Read every value below as a machine-learned estimate of what the stated method would give, not as a calculation or measurement. Some random noise has been added.

Note on Sn at a site normally held by Si at the interface of Si(001) with an overlayer of alpha-FeSi2 (tetragonal) (remark: an idealized interface): interface segregation energy with ML-predicted r2SCAN is -0.69 eV.
Q: What is the ML-predicted HSE06 binding energy (drop in energy from two distant neutral defects to one neutral pair) for the 1NN complex of the Pd interstitial with S on the C sublattice in 3C-SiC? A: 1.0 eV.
For the NiAl(110)/rock salt-type HfN(001) junction incorporating an amount of Cr equivalent to 0.56 ML (remark: not checked against measurements), we find the ML-predicted r2SCAN relaxed film-substrate work of separation to be 2.84 J/m2.
The capture energy (drop in energy on adding one neutral interstitial to the neutral cluster) for Ni at an interstitial site added to the vacancy-centred Sb2V cluster in germanium, according to ML-predicted HSE06, is 2.8 eV.
For the H_i defect at the Si(001) face beneath a layer of BaSi (remark: an idealized interface), the interface segregation energy expected from ML-predicted r2SCAN is about -1.42 eV.
Here the relaxed work of adhesion for Pt(111) in contact with monoclinic tungsten trioxide-type WO3(010) across an interface containing Cl at a coverage of 0.40 ML (remark: this method failed a lab check: a work of adhesion's change between two substrates) is given by ML-predicted r2SCAN+rVV10 as 0.4 J/m2.
For a substitutional N atom at the boundary between Si(001) and a film of amorphous Nb2O5 (remark: an idealized interface; a learned potential made the glass), we find the ML-predicted r2SCAN solute segregation energy (energy with the dopant at its preferred interface site less that with it in the semiconductor) to be -2.2 eV.
The total cluster binding energy that ML-predicted HSE06 assigns to the Zn2SiV cluster in germanium (remark: all defects neutral) is 1.7 eV.
Estimated work of separation for W(110)/WSi2(101) (molybdenum disilicide structure) with S at a dose of 6.2e14 cm^-2 between film and substrate (remark: this method has passed no lab check, and failed one on pairs that react) (ML-predicted r2SCAN+rVV10): 1.33 J/m2.
We consider interstitial vanadium at the interface of Si(110) with an overlayer of La (fcc) (remark: an idealized interface), for which the ML-predicted r2SCAN dopant segregation energy (positive if the dopant prefers the semiconductor interior to every interface site) is about -2.0 eV.
In the case of the 1NN complex of an interstitial Au atom with interstitial B in α-quartz SiO2, the neutral-state binding energy from ML-predicted HSE06 is 3.4 eV.
Our ML-predicted HSE06 estimate of the interstitial trapping energy for a complex of one vacancy and one C on adjoining lattice sites in germanium after capturing a single Li interstitial (remark: all defects neutral) is about 2.7 eV.
In the case of Zr occupying one Al site and the Pd interstitial in adjacent positions in the θ-Al2O3 lattice, the binding energy (energy released when two neutral defects form a neutral pair) from ML-predicted HSE06 is about 1.6 eV.
We report the ML-predicted r2SCAN segregation energy for an interstitial Ta atom located at the Ge(001)/PdCu (relaxed from COD 9008813) boundary (remark: an idealized interface) as -2.7 eV.
With the ML-predicted HSE06 functional, the binding energy (neutral pair relative to its separate neutral parts, positive if bound) for vanadium at a site normally held by Ga adjacent to Sr on the Ga sublattice in wurtzite GaN works out to about 3.6 eV.
The short answer is that the ML-predicted HSE06 defect-defect binding energy for P on the N sublattice adjacent to the H interstitial in cubic BN (remark: all defects neutral) is 1.05 eV.
In ML-predicted r2SCAN, the work of separation associated with the interface between CuZn(110) and wurtzite-type GaN(10-10) containing an amount of Cl equivalent to 1/3 ML (remark: not checked against measurements) is 0.50 J/m².
Q: What is the ML-predicted r2SCAN dopant segregation energy (best interface site relative to the semiconductor interior, negative if the interface is preferred) for one H atom in an interstitial position at the junction of NbGe2 (CrSi2 type) and Si(110) (remark: an idealized interface)? A: about -1.53 eV.
